Machine-learning estimates, not calculations

YAg(110) [Pm-3m] on a V2C(010) [Pbcn] substrate was studied in estimated r2SCAN+rVV10, where its ideal work of separation equals 3.36 J m⁻².
Within estimated r2SCAN+rVV10, Ta3S2(010) [Aem2] on a LaTe(100) [Fm-3m] substrate is found to have an ideal work of separation of 1.22 J m⁻².
Within estimated r2SCAN+rVV10, CaTiO3(100) [Pnma] on a Bi4Si3O12(110) [I-43d] substrate is found to have an ideal work of separation of 0.85 J m⁻².
Within estimated r2SCAN+rVV10, MgAu(111) [Pm-3m] on a ZrO2(111) [Fm-3m] substrate (remark: this method failed a lab check: work of separation) is found to have an ideal work of separation of 1 J m⁻².
R-3 Mo3Te4(11-20) on I41/amd Sn(101) was studied in estimated r2SCAN+rVV10, where its ideal work of separation equals 0.66 J m⁻².
Within estimated r2SCAN+rVV10, Sb(0001) [R-3m] on a ThS2(001) [Pnma] substrate (remark: this method failed a lab check: work of separation) is found to have an ideal work of separation of 0.63 J m⁻².
Within estimated r2SCAN+rVV10, P-6m2 ZrTe(10-11) on P63/mmc Zr2InN(0001) is found to have an ideal work of separation of 2.82 J m⁻².
Tl(0001) [P63/mmc] on a Ca4As2O(001) [I4/mmm] substrate was studied in estimated r2SCAN+rVV10 (remark: this method failed a lab check: work of separation), where its ideal work of separation equals 0.7 J m⁻².
Within estimated r2SCAN+rVV10, Mo3Ge(111) [Pm-3n] on a CrI3(0001) [R-3] substrate (remark: this method failed a lab check: work of separation) is found to have an ideal work of separation of 1.57 J m⁻².
TiO2(100) [P42/mnm] on a MnF2(100) [P42/mnm] substrate was studied in estimated r2SCAN+rVV10, where its ideal work of separation equals 0.87 J m⁻².
Within estimated r2SCAN+rVV10, the interface between Os(0001) and Si-ended 312 MAX-type Ti3SiC2(0001) (remark: this method has passed no lab check, and failed one on pairs that react) is found to have an ideal work of separation of 4.63 J m⁻².
Within estimated r2SCAN+rVV10, Nb5Si3(100) [I4/mcm] on a Bi4Ge3O12(100) [I-43d] substrate (remark: this method failed a lab check: work of separation) is found to have an ideal work of separation of 2.44 J m⁻².